Machine-learning estimates, not calculations

Within surrogate r2SCAN, interstitially diffusing W in charge state +6 in CdTe (zinc-blende) is found to have a migration enthalpy of 1.82 eV.

The -2 state of Cu_Zn–V_Zn pair in zinc-blende ZnSe was studied in surrogate HSE06, where its energy barrier for diffusion (excluding formation) equals 1.28 eV.

Within ML-r2SCAN, Sn_Zn–V_Zn pair carrying total charge -2 in ZnO (wurtzite) is found to have a migration barrier of 1.41 eV.

Within ML-predicted r2SCAN, interstitial Se atoms in charge state +2 in SiGe (ordered zinc-blende) is found to have a migration barrier of 1.5 eV.

Mn migration by the interstitial mechanism in HfSiO4 [I41/amd] (zircon-type, charge +4) was studied in ML-estimated HSE06, where its hopping barrier for long-range diffusion equals 0.93 eV.

Within estimated r2SCAN, vacancy-assisted S on O sites (with V_O) in charge state 0 in GeO2 (rutile) is found to have an activation energy for migration of 3.62 eV.

The +2 state of C_int in SnO [P4/nmm] (tetragonal) was studied in ML-HSE06, where its kinetic barrier to long-range diffusion equals 1.1 eV.

Vacancy-assisted H on Ag sites (with V_Ag) in fcc Ag was studied in ML-predicted r2SCAN, where its migration barrier equals 0.42 eV.

Substitutional Ni on the In sublattice diffusing with a In vacancy, q = -2 in In2O3 [Ia-3] (bixbyite) was studied in surrogate r2SCAN, where its migration barrier equals 2.26 eV.

The +3 state of interstitially diffusing P in La2O3 [P-3m1] (hexagonal) was studied in ML-predicted r2SCAN, where its activation energy for migration equals 1.88 eV.

B on interstitial sites carrying total charge +1 in MgO (rock-salt) was studied in ML-estimated HSE06, where its migration barrier equals 2.15 eV.

Within estimated r2SCAN, Zn-site Mo with an adjacent Zn vacancy [-1] in ZnTe (zinc-blende) is found to have a migration barrier of 1.57 eV.